# ML estimates for materials that may not exist

| Crystal | Space group | Functional | CBM effective mass [m_e] |
|---|---|---|---|
| Rb$_{2}$AlHF$_{4}$ | P4/mmm | ML-r²SCAN | 0.99 |
| PH$_{17}$C$_{16}$N$_{4}$O$_{7}$ | R3m | ML-r2SCAN+rVV10 | 9.2 |
| C$_{13}$H$_{13}$NO$_{5}$ | Pc | ML-r2SCAN+rVV10 | 7.5 |
| CsRbNaBi | P$\bar{3}$m1 | ML-r2SCAN+rVV10 | 0.123 |
| ZnCdGa2Cu2Se6 | I4 | ML-r²SCAN | 0.109 |
| BaSrCa$_{2}$Sb$_{2}$O | C2/c | ML-r2SCAN+rVV10 | 0.269 |
| LuAuO2 | Fdd2 | ML-r²SCAN | 0.58 |
| Ag$_{8}$Nb$_{2}$O$_{9}$ | P$\bar{1}$ | ML-r²SCAN | 0.82 |
| Cs$_{2}$SbS$_{5}$ | P$\bar{1}$ | ML-r2SCAN+rVV10 | 1.31 |
| Ca2NH | I41/amd | ML-r²SCAN | 0.74 |
| Cs2TlBiS3 | P-1 | ML-r2SCAN+rVV10 | 1.11 |
| Ba$_{5}$GeW$_{3}$Au$_{2}$S$_{7}$O$_{4}$ | I222 | ML-r2SCAN+rVV10 | 1.03 |